Surrogate-model predictions (not calculations).

- Ti3Hf on amorphous SiO2: ML-DFT (r2SCAN) (remark: a learned potential made the glass; this method failed a lab check) effective work function 3.7 eV
- NiSi2(110) with a La(001) overlayer: ML-r²SCAN+rVV10 (remark: this method failed a lab check) work of separation 2.9 J/m²
- glassy P58B33Mn9: ML-DFT (r2SCAN) (remark: a learned potential made the glass) density 3.9 g/cm³
- Li2HfAs2 (P-3m1), As vacancy: ML-r²SCAN+rVV10 with HSE06 band edges (remark: further charges may be stable) transition level above valence band (0/-1) 0.6 eV
- glassy Ni52H30Si15N3 (ρ = 2.228 g/cm³): ML-DFT (r2SCAN) (remark: a learned potential made the glass) static dielectric constant 15
- amorphous Si51Hf49 oxide: ML-DFT (r2SCAN) (remark: a learned potential made the glass) static dielectric constant 9
- (0001) Cs4AcAl3S8 surface (R-3): ML-r²SCAN+rVV10 surface energy 0.3 J/m²
- junction between In0.625Al0.1875Ga0.1875As and InxAl1−xAs (x = 0.8125), strained to InP (001): ML-HSE06 + spin-orbit coupling (remark: this method failed a lab check) electron barrier from the first layer into the second 0.0 eV